| crystal | method | electron barrier [eV] |
|---|---|---|
| In(101) on TiO2-ended SrTiO3(001) (cubic perovskite structure) | ML-r2SCAN+rVV10 with HSE06 band edges | 0.10 |
| Cu(111) on Y2SiO5(001) (X2 oxyorthosilicate structure) | ML-r2SCAN+rVV10 with HSE06 band edges | 3.39 |
| Re(0001)/BeO(10−10) (wurtzite structure) | ML-r2SCAN+rVV10 with HSE06 band edges | 5.35 |
| Tl(0001)/ZnTiO3(10−14) (ilmenite structure) | ML-r2SCAN+rVV10 with HSE06 band edges | 0.88 |
| CuAu(101) on Al-ended LiAlO2(101) (γ-LiAlO2 structure) | ML-r2SCAN+rVV10 with HSE06 band edges | 3.50 |
| Nb(110)/In2O3(01−12) (corundum structure) | ML-r2SCAN+rVV10 with HSE06 band edges | -0.65 |
| In(101)/LiGaO2(010) (β-NaFeO2 structure) | ML-r2SCAN+rVV10 with HSE06 band edges | 1.40 |
| Ru(0001)/MgGa2O4(001) (spinel structure) | ML-r2SCAN+rVV10 with HSE06 band edges | 1.62 |
| Pd(001)/CaWO4(112) (scheelite structure) | ML-r2SCAN+rVV10 with HSE06 band edges | 1.91 |
| Mo(110)/NaCl(001) (rock salt structure) | ML-r2SCAN+rVV10 with HSE06 band edges | 2.16 |
| Pb(111)/ScN(001) (rock salt structure) | ML-r2SCAN+rVV10 with HSE06 band edges | -0.18 |
| Re(0001) on BeO(11−20) (wurtzite structure) | ML-r2SCAN+rVV10 with HSE06 band edges | 5.18 |
| TiAl(101) on NaTaO3(010) (orthorhombic perovskite structure) | ML-r2SCAN+rVV10 with HSE06 band edges | 0.02 |
| Cr(110) on MgCO3(10−14) (calcite structure) | ML-r2SCAN+rVV10 with HSE06 band edges | 2.33 |
| Ag(111)/CaMoO4(001) (scheelite structure) | ML-r2SCAN+rVV10 with HSE06 band edges | 0.58 |
| TiN(001)/SnO2-terminated BaSnO3(001) (cubic perovskite structure) | ML-r2SCAN+rVV10 with HSE06 band edges | -0.70 |
| Ru(0001) on Sr2TiO4(001) (K2NiF4 structure) | ML-r2SCAN+rVV10 with HSE06 band edges | 0.83 |
| Cr(110)/TeO2(100) (paratellurite structure) | ML-r2SCAN+rVV10 with HSE06 band edges | 1.84 |
| Sn(100)/Y2O3(110) (bixbyite structure) | ML-r2SCAN+rVV10 with HSE06 band edges | 2.09 |
| Pd(111)/B2O3(01−11) (trigonal boria structure) | ML-r2SCAN+rVV10 with HSE06 band edges | 3.77 |
| Ag(001)/GaN(10−10) (wurtzite structure) | ML-r2SCAN+rVV10 with HSE06 band edges | 1.41 |
| Ta(110)/Ga2O3(01−12) (corundum structure) | ML-r2SCAN+rVV10 with HSE06 band edges | 0.58 |
| Bi(0001) on LaScO3(001) (orthorhombic perovskite structure) | ML-r2SCAN+rVV10 with HSE06 band edges | 3.11 |
| Cr(110)/LiTaO3(11−20) (lithium niobate structure) | ML-r2SCAN+rVV10 with HSE06 band edges | 0.98 |